At the ML-r2SCAN meta-GGA level, Na₂UTiO₆ (Fm3̄m) shows a m_h* of 1.61 m₀.
According to ML-r2SCAN+rVV10, BaSrSeO (P2₁/c) has a m_h* of 1.58 m₀.
At the ML-r2SCAN meta-GGA level, B6Mo2W4O27 (P21) shows a m_h* of 11.1 m₀.
At the ML-r2SCAN meta-GGA level, Li₈ZrTe₃O₁₂ (P1) shows a m_h* of 2.80 m₀.
At the ML-r2SCAN+rVV10 level, K₈NpS₆ (R3̄) shows a m_h* of 24.9 m₀.
According to ML-r2SCAN+rVV10, Ga₂S₃ (I4̄) has a m_h* of 1.43 m₀.
At the ML-r2SCAN meta-GGA level, Ba₃Ti₂O₇ (I4/mmm) shows a m_h* of 2.63 m₀.
According to ML-r2SCAN meta-GGA, K4Ti3S14 (C2/c) has a m_h* of 2.25 m₀.
At the ML-r2SCAN+rVV10 level, Rb₂ZrSe₃ (Cmcm) shows a m_h* of 0.65 m₀.
According to ML-r2SCAN meta-GGA, SrV2TeS8 (P1) has a m_h* of 2.91 m₀.
According to ML-r2SCAN meta-GGA, Li₂BeF₄ (R3̄) has a m_h* of 15.1 m₀.
According to ML-r2SCAN+rVV10, Tl₄RhSbCl₁₂ (P4/mmm) has a m_h* of 2.43 m₀.